# Output of a DFT surrogate (not calculations)

We ran ML-r2SCAN+rVV10 with HSE06 band edges on R-3m BaTiF6(11-20) on Pna21 MgSiN2(120) and found that its valence band step from MgSiN₂ to BaTiF₆ is -4.54 eV. When I-42d CuAlS2(101) on Pnma LaScO3(100) is calculated with ML-r2SCAN+rVV10 with HSE06 band edges, the valence band step from LaScO₃ to CuAlS₂ is 2.38 eV.